These calculated values have been blurred a little, so none is exact

Within approximate HSE06, a Co atom at an interstitial site beside Zn substituting for Si in diamond cubic Si (space group Fd-3m) is found to have a charge-neutral pair binding energy of 1.95 eV.

Ca on Zr's site next to Nb on Zr's site in monoclinic ZrO2 was studied in approximate HSE06, where its binding energy of the -3 complex equals 0.01 eV.

Within approximate HSE06, Ta on Hf's site next to interstitial O in Hf0.5Zr0.5O2 in hafnia's polar orthorhombic form, with Hf and Zr in alternate (001) planes is found to have a binding energy (positive if they attract) (Ta_Hf(0) + O_i(-2) → Ta_Hf–O_i(-2)) of -0.02 eV.

Aluminum on the germanium site paired with silicon substituting for germanium in diamond-cubic Ge was studied in approximate HSE06, where its reaction energy gain for Al_Ge(-1) + Si_Ge(0) → Al_Ge–Si_Ge(-1) equals 0.1 eV.

Within approximate HSE06, a complex of O substituting for C and a V_Si vacancy in zinc-blende SiC (remark: v_Si can rearrange into a lower defect) is found to have a binding energy of the complex formed via O_C(+2) + v_Si(-1) → O_C–v_Si(+1) of 3.34 eV.

Within approximate HSE06, the O_i defect adjacent to the C_Al substitutional defect in corundum (Al2O3) is found to have a binding energy (positive if they attract) (C_Al(+1) + O_i(-2) → C_Al–O_i(-1)) of 3.55 eV.

Ga on In's site next to Mo on In's site in bixbyite In2O3 was studied in approximate HSE06, where its binding energy at E_F = the conduction band's bottom equals -0.2 eV.

Zn occupying one Ga site paired with W substituting for In at nearest-neighbour distance in crystalline InGaZnO4, with Ga and Zn ordered in rows was studied in approximate HSE06, where its energy lowering upon pairing, W_In(+1) + Zn_Ga(-1) → W_In–Zn_Ga(0) equals 0.28 eV.

N on O's site next to Sr on Hf's site in polar orthorhombic HfO2 was studied in approximate HSE06 (remark: the host may rearrange around N_O–Sr_Hf(+5); N_O–Sr_Hf(+5) may not be converged; the host may rearrange around N_O(+5); N_O(+5) may not be converged), where its energy lowering upon pairing, N_O(+5) + Sr_Hf(0) → N_O–Sr_Hf(+5) equals 1.31 eV.

A complex of Si replacing an In atom and a vacancy on the As site in CuAu-type InGaAs2 (an ordered alloy) was studied in approximate HSE06 (remark: the host may rearrange around Si_In–v_As(0)), where its binding energy of the neutral pair equals -0.18 eV.

Within approximate HSE06, substitutional B on the Si sublattice beside B replacing a Si atom in SiGe, ordered as zinc blende (the real alloy is random) (remark: B_Si–B_Si(-2) can rearrange into a lower defect; B_Si(-1) can rearrange into a lower defect) is found to have a binding energy (positive if they attract) (Fermi level at the conduction band's bottom) of -0.38 eV.

Li replacing a Ga atom beside Al in place of one Ga atom in wurtzite GaN was studied in approximate HSE06, where its binding energy of the complex formed via Al_Ga(0) + Li_Ga(0) → Al_Ga–Li_Ga(0) equals 0.25 eV.

Within approximate HSE06, the F_O substitutional defect next to the F-on-O substitution in bixbyite Y2O3 is found to have a complex binding energy, F_O(-1) + F_O(-1) → F_O–F_O(-2) of 0.08 eV.

Within approximate HSE06, the Te_P-V_Ga complex in zinc-blende GaP (remark: v_Ga can rearrange into a lower defect) is found to have a pair binding energy (Te_P(+1) + v_Ga(-2) → Te_P–v_Ga(-1)) of 1.31 eV.

Within approximate HSE06, one P atom in place of a host Si atom immediately neighbouring one P atom in place of a host Si atom in ZrSiO4 (space group I41/amd) is found to have a complex binding energy, P_Si(+1) + P_Si(+1) → P_Si–P_Si(+2) of -0.44 eV.

Within approximate HSE06, the Be_In-S_P pair in zinc-blende InP is found to have a binding energy (Fermi level at the conduction band's bottom) of 0.44 eV.

Within approximate HSE06, the Si_Ge substitutional defect as a nearest neighbour of Ga at a site normally held by Ge in rutile GeO2 is found to have a binding energy for all-neutral constituents of -0.01 eV.

Within approximate HSE06, N at a site normally held by S adjacent to one P atom in place of a host S atom in molybdenite (MoS2) (space group P63/mmc) (remark: N_S–P_S(-2) has its parts in two layers) is found to have an association energy for N_S(-1) + P_S(-1) → N_S–P_S(-2) of 0.23 eV.

Substitutional F on the O site and a vacant La site on neighbouring sites in hexagonal La2O3 was studied in approximate HSE06 (remark: the host may rearrange around F_O–v_La(+1); F_O–v_La can rearrange into a lower defect; the host may rearrange around v_La(0)), where its stabilization energy of the pair in F_O(+1) + v_La(0) → F_O–v_La(+1) equals 0.82 eV.

A nearest-neighbor pair of an O interstitial and a Sn atom occupying a Si site in alpha-quartz SiO2 (space group P3221) was studied in approximate HSE06, where its binding energy associated with Sn_Si(0) + O_i(-2) → Sn_Si–O_i(-2) equals 1.04 eV.

Within approximate HSE06, the 1NN complex of the K-on-Sn substitution with the V_Sn defect in litharge-type SnO is found to have a neutral binding energy of -0.29 eV.

A vacant silicon site beside phosphorus replacing a silicon atom in hafnon, HfSiO4 was studied in approximate HSE06 (remark: P_Si–v_Si can rearrange into a lower defect; v_Si can rearrange into a lower defect), where its complex binding energy, P_Si(+1) + v_Si(-1) → P_Si–v_Si(0) equals 0.58 eV.

An extra, interstitial hydrogen atom paired with a hydrogen atom at an interstitial site in wurtzite BeO was studied in approximate HSE06, where its charge-conserving binding energy for H_i(+1) + H_i(+1) → H_i–H_i(+2) equals -0.14 eV.

A single As atom replacing Ga and As occupying one Ga site on neighbouring sites in cubic GaAs was studied in approximate HSE06, where its energy lowering upon pairing, As_Ga(+1) + As_Ga(+1) → As_Ga–As_Ga(+2) equals 0.23 eV.